Estimated by a model fitted to DFT

ML-HSE06 predicts that Ga incorporated on the Al sublattice complexed with a Li interstitial in α-Al2O3 (#167) has a pairing energy ((Ga_Al–Li_i)⁺¹ from Ga_Al⁰ + Li_i⁺¹, > 0 is attractive) of 0.06 eV.
ML-predicted HSE06 gives Mg incorporated on the Si sublattice complexed with a Si-on-O antisite defect in α-quartz SiO2 a pairing energy ((Mg_Si–Si_O)⁺² from Mg_Si⁰ + Si_O⁺², > 0 is attractive) of 8.5 eV.
surrogate HSE06 predicts that Sc incorporated on the Hf sublattice complexed with a Na interstitial in monoclinic HfO2 (#14) has a pairing energy (E_F = E_v + E_g/2, > 0 is attractive) of 0.53 eV.
ML-HSE06 gives Hf on Ga's site next to interstitial Co in wurtzite GaN (P63mc) a pairing energy (p-type limit, E_F = E_v, > 0 is attractive) of -1.05 eV.
ML-estimated HSE06 predicts that Sb incorporated on the Si sublattice complexed with a F interstitial in 4H-SiC has a pairing energy (p-type limit, E_F = E_v, > 0 is attractive) of -0.45 eV.
ML-estimated HSE06 gives Fe incorporated on the Al sublattice complexed with S incorporated on the N sublattice in 2H-AlN a pairing energy ((Fe_Al–S_N)⁻¹ from Fe_Al⁻¹ + S_N⁰, > 0 is attractive) of 0.93 eV.
ML-HSE06 gives P incorporated on the O sublattice complexed with Sc incorporated on the Hf sublattice in ordered Hf0.5Zr0.5O2 (#7) (compositionally ordered alloy) (remark: shallow levels aren't counted) a charge-state transition level (0/−2) referenced to the VBM of 2.94 eV.
ML-HSE06 predicts that C incorporated on the Zr sublattice complexed with N incorporated on the O sublattice in baddeleyite (ZrO2) (remark: shallow levels aren't counted) has a charge-state transition level (+3/−1) referenced to the VBM of 2.33 eV.
surrogate HSE06 predicts that Ca incorporated on the Si sublattice complexed with Mg incorporated on the Si sublattice in beta-Si3N4 (#176) has a pairing energy (p-type limit, E_F = E_v, > 0 is attractive) of 1.83 eV.
ML-HSE06 gives Sb on a lattice site complexed with a Mn interstitial in diamond cubic Si (#227) a pairing energy (neutral pair from neutral constituents, > 0 is attractive) of 0.2 eV.
ML-estimated HSE06 gives Lu incorporated on the Ga sublattice complexed with a F interstitial in zinc-blende GaAs a pairing energy (neutral pair from neutral constituents, > 0 is attractive) of 0.45 eV.